Surrogate-model predictions

ML-predicted r2SCAN+rVV10 run on NaCl-type InTe(110) deposited on pyrite-type PtAs2(100) (remark: this method failed a lab check: work of separation) finished: work of separation = 1.07 J m-2
ML-predicted r2SCAN+rVV10 run on L12 PaIr3(111) deposited on β-Co(100) finished: work of separation = 4.48 J m-2
ML-predicted r2SCAN+rVV10 run on tetragonal Mo5Ge3(110) deposited on rhombohedral InSe(0001) (remark: this method failed a lab check: work of separation) finished: work of separation = 1.25 J m-2
ML-predicted r2SCAN+rVV10 run on Pnma Cr3C2(001) on I-42d AgAlSe2(101) (remark: this method failed a lab check: work of separation) finished: work of separation = 2.14 J m-2
ML-predicted r2SCAN+rVV10 run on Pm-3m PdCu3(110) on Fd-3m Mg2GeO4(110) (remark: this method failed a lab check: work of separation) finished: work of separation = 1.49 J m-2
ML-predicted r2SCAN+rVV10 run on hexagonal NbSe2(0001) deposited on hexagonal Y5Ge3(10-10) finished: work of separation = 2.44 J m-2
ML-predicted r2SCAN+rVV10 run on F-43m LuNiSb(110) on C2/c Nb2O5(100) finished: work of separation = 1.44 J m-2
ML-predicted r2SCAN+rVV10 run on Pm-3m KMnF3(100) on I41/a BaWO4(001) finished: work of separation = 0.92 J m-2
ML-predicted r2SCAN+rVV10 run on hexagonal Hf5Ge3(10-10) deposited on cubic RuAl(110) finished: work of separation = 4.24 J m-2
ML-predicted r2SCAN+rVV10 run on tetragonal PdHg(101) deposited on orthorhombic Mg2SiO4(100) (remark: this method failed a lab check: work of separation) finished: work of separation = 0.89 J m-2
ML-predicted r2SCAN+rVV10 run on P-3m1 SrMg2Bi2(0001) on P63/mmc Li3P(10-10) finished: work of separation = 0.74 J m-2
ML-predicted r2SCAN+rVV10 run on Im-3m Fe(110) on Cmcm FeAl6(001) finished: work of separation = 4.08 J m-2
ML-predicted r2SCAN+rVV10 run on tetragonal Si3Ge(110) [diamond structure (100)] deposited on cubic GaAs(110) finished: work of separation = 1.39 J m-2
ML-predicted r2SCAN+rVV10 run on tetragonal Mo5Si3(110) deposited on cubic Ni3Ge(110) finished: work of separation = 5.08 J m-2
ML-predicted r2SCAN+rVV10 run on Cmce Ga(111) on P63/mmc Co(10-11) finished: work of separation = 3.48 J m-2
ML-predicted r2SCAN+rVV10 run on orthorhombic Nb2C(201) deposited on orthorhombic Ca2Ge(100) (remark: this method failed a lab check: work of separation) finished: work of separation = 1.77 J m-2
ML-predicted r2SCAN+rVV10 run on cubic LaPt2(110) deposited on orthorhombic perovskite LaCrO3(100) (remark: this method failed a lab check: work of separation) finished: work of separation = 2.52 J m-2
ML-predicted r2SCAN+rVV10 run on tetragonal Fe2B(001) deposited on A15 Nb3Te(100) finished: work of separation = 4.45 J m-2
ML-predicted r2SCAN+rVV10 run on tetragonal Ti5Si4(001) deposited on cubic TiC(100) finished: work of separation = 3.03 J m-2
ML-predicted r2SCAN+rVV10 run on Na(110)/PtSi(111) interface (remark: this method has passed no lab check, and failed one on pairs that react) finished: work of separation = 1.66 J m-2
ML-predicted r2SCAN+rVV10 run on orthorhombic MoGe2(101) deposited on hexagonal CrSb(0001) finished: work of separation = 2.47 J m-2
ML-predicted r2SCAN+rVV10 run on orthorhombic SrZnO2(001) deposited on TiO2(110) [P4_2/mnm] finished: work of separation = 1.19 J m-2
ML-predicted r2SCAN+rVV10 run on hexagonal AlB2(0001) deposited on NiAs-type RhTe(10-10) finished: work of separation = 2.24 J m-2
ML-predicted r2SCAN+rVV10 run on bcc Cr(100) deposited on B32 LiGa(100) finished: work of separation = 3.03 J m-2
ML-predicted r2SCAN+rVV10 run on Na(110)/Ca-terminated CaSnO3(010) interface (remark: this method failed a lab check: a work of adhesion's change between two substrates) finished: work of separation = 0.68 J m-2
ML-predicted r2SCAN+rVV10 run on orthorhombic ScSi(001) deposited on B2 NdHg(100) finished: work of separation = 2.19 J m-2
ML-predicted r2SCAN+rVV10 run on CsCl-type PrMg(110) deposited on rhombohedral Ga2O3(01-12) (remark: this method failed a lab check: work of separation) finished: work of separation = 2.35 J m-2
ML-predicted r2SCAN+rVV10 run on Rh(111)/Ca-terminated CaTiO3(010) interface (remark: this method failed a lab check: a work of adhesion's change between two substrates) finished: work of separation = 1.22 J m-2
ML-predicted r2SCAN+rVV10 run on Fm-3m DyH2(111) on P63mc ZnO(0001)A (remark: this method failed a lab check: work of separation) finished: work of separation = 2.8 J m-2
ML-predicted r2SCAN+rVV10 run on hexagonal SrPd5(10-10) deposited on hexagonal Ru(10-10) finished: work of separation = 4.23 J m-2
ML-predicted r2SCAN+rVV10 run on Fm-3m Au(100) on Pm-3m Ca3SnO(100) (remark: this method failed a lab check: work of separation) finished: work of separation = 1.38 J m-2
ML-predicted r2SCAN+rVV10 run on P-421c Pd4Se(001) on I4/mmm TaNi2(110) finished: work of separation = 4.32 J m-2